Estimated by a model fitted to DFT

TiAl(101)/NaCl(001) (rock salt type) was studied in ML-estimated r2SCAN+rVV10 (remark: this method failed a lab check: a work of adhesion's change between two substrates), where its work of separation equals 0.35 J/m².

Within ML-estimated r2SCAN+rVV10, Zr(0001)/Nb2C(0001) (anti-CdI2 type) (remark: this method has passed no lab check, and failed one on pairs that react) is found to have a work of separation of 4.47 J/m².

trigonal GaPO4(0001) on top of α-Cr2O3(0001) was studied in ML-estimated r2SCAN+rVV10, where its work of separation equals 3.01 J/m².

tetragonal Mo3B2(110) on top of orthorhombic IrSi(010) was studied in ML-estimated r2SCAN+rVV10, where its work of separation equals 4.38 J/m².

Pm-3m BaMoO3(111) on P312 SrGeTeO6(0001) was studied in ML-estimated r2SCAN+rVV10 (remark: this method failed a lab check: work of separation), where its work of separation equals 1.53 J/m².

tetragonal ZrSiS(001) on top of monoclinic Ni3Sn4(100) was studied in ML-estimated r2SCAN+rVV10, where its work of separation equals 1.54 J/m².

Within ML-estimated r2SCAN+rVV10, cubic Si(100) on top of cubic CsCl(100) is found to have a work of separation of 0.59 J/m².

hexagonal Cd(0001) on top of orthorhombic Cu2GeTe3(010) was studied in ML-estimated r2SCAN+rVV10, where its work of separation equals 0.55 J/m².

Within ML-estimated r2SCAN+rVV10, Hf(0001)/LiTaO3(10−10) (lithium niobate type) (remark: this method failed a lab check: a work of adhesion's change between two substrates) is found to have a work of separation of 2.66 J/m².

Within ML-estimated r2SCAN+rVV10, cubic ZnS(100) on top of tetragonal InGaP2(112) [zincblende (110)] is found to have a work of separation of 0.76 J/m².

Pd(001)/Nb2O5(110) (B-type pentoxide type) was studied in ML-estimated r2SCAN+rVV10 (remark: this method failed a lab check: a work of adhesion's change between two substrates), where its work of separation equals 1.17 J/m².

cubic ZnGa2O4(100) on top of cubic CsBr(110) was studied in ML-estimated r2SCAN+rVV10, where its work of separation equals 0.67 J/m².

Within ML-estimated r2SCAN+rVV10, kagome CoSn(0001) on top of rhombohedral YOF(0001) (remark: this method failed a lab check: work of separation) is found to have a work of separation of 0.41 J/m².

Within ML-estimated r2SCAN+rVV10, hexagonal Mg(0001) on top of hexagonal Hf(10-10) is found to have a work of separation of 2.44 J/m².

CsCl-type PrHg(111) on top of orthorhombic IrSi(101) was studied in ML-estimated r2SCAN+rVV10, where its work of separation equals 2.76 J/m².

cubic ThN(111) on top of cubic Si(111) was studied in ML-estimated r2SCAN+rVV10 (remark: this method failed a lab check: work of separation), where its work of separation equals 3.16 J/m².

Within ML-estimated r2SCAN+rVV10, P63/mmc Ru(10-10) on Pnma Ru2Si(001) is found to have a work of separation of 4.87 J/m².

orthorhombic YGe(001) on top of orthorhombic Pd2B(101) was studied in ML-estimated r2SCAN+rVV10, where its work of separation equals 2.54 J/m².

B2 TiTc(110) on top of hexagonal Ru(10-10) was studied in ML-estimated r2SCAN+rVV10, where its work of separation equals 5.63 J/m².

Within ML-estimated r2SCAN+rVV10, TaN(10-11) [P-62m] on top of rhombohedral InF3(10-11) (remark: this method failed a lab check: work of separation) is found to have a work of separation of 2.48 J/m².

orthorhombic Ni2Ge(100) on top of CdSb-type ZnAs(001) was studied in ML-estimated r2SCAN+rVV10 (remark: this method failed a lab check: work of separation), where its work of separation equals 1.65 J/m².

monoclinic Ti8Se3(001) on top of L21 Co2FeAl(110) was studied in ML-estimated r2SCAN+rVV10, where its work of separation equals 3.47 J/m².

orthorhombic Cu2GeTe3(010) on top of rock-salt LuN(100) was studied in ML-estimated r2SCAN+rVV10 (remark: this method failed a lab check: work of separation), where its work of separation equals 0.67 J/m².

Within ML-estimated r2SCAN+rVV10, cubic LuRh2(110) on top of rhombohedral BiAlO3(11-20) (remark: this method failed a lab check: work of separation) is found to have a work of separation of 3.36 J/m².

Ga(010)/Sc-terminated ScB2(11−21) (aluminium diboride type) was studied in ML-estimated r2SCAN+rVV10 (remark: this method has passed no lab check, and failed one on pairs that react), where its work of separation equals 2.48 J/m².

RuAl(110)/Sn-terminated CaSnO3(010) (orthorhombic perovskite type) was studied in ML-estimated r2SCAN+rVV10 (remark: this method failed a lab check: a work of adhesion's change between two substrates), where its work of separation equals 2.4 J/m².

hexagonal Mn5Ge3(10-10) on top of monoclinic Nb2O5(100) was studied in ML-estimated r2SCAN+rVV10 (remark: this method failed a lab check: work of separation), where its work of separation equals 1.03 J/m².

Within ML-estimated r2SCAN+rVV10, cubic NiAl(111) on top of tetragonal Ni2B(110) is found to have a work of separation of 5.32 J/m².

Within ML-estimated r2SCAN+rVV10, fcc Pb(111) on top of bcc K(110) is found to have a work of separation of 0.65 J/m².

hexagonal AlB2(0001) on top of trigonal SrGeTeO6(11-20) was studied in ML-estimated r2SCAN+rVV10 (remark: this method failed a lab check: work of separation), where its work of separation equals 3.85 J/m².

Na(110)/N-terminated Ta2N(−12−11) (ε-Fe2N type) was studied in ML-estimated r2SCAN+rVV10 (remark: this method has passed no lab check, and failed one on pairs that react), where its work of separation equals 1.09 J/m².

tetragonal PdHg(110) on top of emplectite BiCuS2(001) was studied in ML-estimated r2SCAN+rVV10 (remark: this method failed a lab check: work of separation), where its work of separation equals 0.93 J/m².